Estimates for ideal, clean interfaces

Calculations on PaIr3(100)/Hf2Si(211) with estimated r2SCAN+rVV10 yield a work of separation (WoS) of 5.5 J m-2.
Calculations on hexagonal La(0001)/Ta2Se3(10-1) with estimated r2SCAN+rVV10 yield a work of separation (WoS) of 1.7 J m-2.
With estimated r2SCAN+rVV10, we obtain for Mo(110)/Pt3Ge(112) a work of separation (WoS) of 4.6 J m-2.
With estimated r2SCAN+rVV10, we obtain for Bi(0001)/CoSn2(110) a work of separation (WoS) of 0.8 J m-2.
With estimated r2SCAN+rVV10, we obtain for Cu3VSe4(100)/Cu2ZnGeSe4(001) a work of separation (WoS) of 1 J m-2.
Calculations on YSe(100)/AlSb(100) with estimated r2SCAN+rVV10 (remark: this method failed a lab check: work of separation) yield a work of separation (WoS) of 1.2 J m-2.
Calculations on PtCoO2(0001)/ZrMo2(110) with estimated r2SCAN+rVV10 yield a work of separation (WoS) of 6.8 J m-2.
Calculations on YRh2(110)/CuInS2(110) with estimated r2SCAN+rVV10 (remark: this method failed a lab check: work of separation) yield a work of separation (WoS) of 2.4 J m-2.